Surrogate-model predictions

| compound | space group | system | method | remark | result |
|---|---|---|---|---|---|
| zinc-blende GaP | - | Pd(i) [0] | ML-r2SCAN | - | diffusion barrier 0.51 eV |
| Si2N2O | - | mobile interstitial Ta, q = +3, orthorhombic | estimated HSE06 | - | migration barrier 1.29 eV |
| zinc-blende CdTe | - | B_Cd-N_Te pair | estimated HSE06 | - | binding energy (positive if they attract) (between neutral defects) 1.64 eV |
| monoclinic ZrO2 | P21/c | nearest-neighbor pair of strontium replacing a zirconium atom and a lithium atom occupying a zirconium site | ML-estimated HSE06 | shallow levels aren't counted | -1/-3 thermodynamic level (from VBM) 1.66 eV |
| rhombohedral LaAlO3 | - | B_Al-V_La complex | ML-HSE06 | - | charge-conserving binding energy for B_Al(0) + v_La(-2) → B_Al–v_La(-2) 0.54 eV |
| zinc-blende ZnSe | F-43m | As_Se-Ge_Zn pair | ML-predicted HSE06 | - | binding energy with pair and constituents neutral 1.68 eV |
| wurtzite AlN | - | Hf on the Al sublattice in the first coordination shell of the Cl_i defect | estimated HSE06 | shallow levels aren't counted | (+2/+1) level measured from the valence band maximum 2.33 eV |
| HfO2 | Pca21 | K_Hf substitutional defect and the W_Hf substitutional defect on neighbouring sites | ML-estimated HSE06 | shallow levels aren't counted | thermodynamic charge transition level (+2/+1) from the valence band 0.72 eV |
| β-Ga2O3 | C2/m | Cd on the Ga site paired with a Sc atom occupying a Ga site | ML-HSE06 | - | neutral binding energy 0.07 eV |
| wurtzite GaN | - | S on the N site next to a Cr interstitial | ML-predicted HSE06 | - | reaction energy gain for S_N(+1) + Cr_i(+1) → S_N–Cr_i(+2) -0.64 eV |
| fluorite CaF2 | - | Ge on Ca's site next to Ta on Ca's site | ML-estimated HSE06 | shallow levels aren't counted | +2/+1 level, VBM-referenced 5.02 eV |
| Al2O3 | R-3c | interstitial He atom in the +2 charge state, corundum | ML-estimated HSE06 | - | migration enthalpy 2.73 eV |
| zinc-blende InP | - | interstitial Cd atom with charge 0 | surrogate r2SCAN | - | long-range migration barrier 0.83 eV |
| InGaZnO4 | P2/m | complex of Sn replacing a Ga atom and interstitial Zn, an ordered alloy | ML-estimated HSE06 | - | binding energy (positive if they attract) (Sn_Ga(+1) + Zn_i(+2) → Sn_Ga–Zn_i(+3)) -0.95 eV |
| rock-salt MgO | - | Sn_Mg bound to a nearest-neighbour Mg vacancy in the -2 charge state | surrogate HSE06 | - | activation energy for migration 2.35 eV |
| bulk 2H-WS2 | - | As on S's site next to F on S's site | ML-estimated HSE06 | - | binding energy of the neutral pair 1.1 eV |
| hafnon (HfSiO4) | - | interstitial Cu atom complexed with an interstitial vanadium atom | ML-HSE06 hybrid DFT | shallow levels aren't counted | transition level below conduction band (-2/-3) 0.12 eV |
| SiC | - | Sn(Si) diffusing via V(Si) with charge -2, 3C | ML-predicted HSE06 | - | hopping barrier for long-range diffusion 3.8 eV |
| MoS2 | - | interstitially diffusing Sb, q = +3, bulk 2H | estimated HSE06 | - | migration barrier 1.38 eV |
| β-Si3N4 | - | Te replacing a N atom next to a Mn_i interstitial | surrogate HSE06 | - | binding energy of the pair in charge state -1 0.8 eV |
| α-quartz SiO2 | P3221 | substitutional Sn on the Si site and a vacancy left by a missing O atom on neighbouring sites | ML-HSE06 | shallow levels aren't counted | E(0/-1) − E_VBM 6.23 eV |
| cubic GaAs | - | nearest-neighbour configuration of Ba at a site normally held by Ga and Ge on the Ga sublattice | surrogate HSE06 | shallow levels aren't counted | ε(+1/0) referenced to the valence band edge 0.14 eV |
| α-SnO | - | In at a Sn site next to Si on the Sn site | ML-predicted HSE06 | shallow levels aren't counted | (0/-1) level measured from the valence band maximum 0.07 eV |
| diamond-cubic Ge | Fd-3m | N substitutional adjacent to a vanadium substitutional | ML-predicted HSE06 | - | binding energy of the complex (energy cost of separating the pair) for (N$_\text{Ge}$-vanadium$_\text{Ge}$) (q = 0) formed from N$_\text{Ge}$ (q = -1) + vanadium$_\text{Ge}$ (q = +1) 1.54 eV |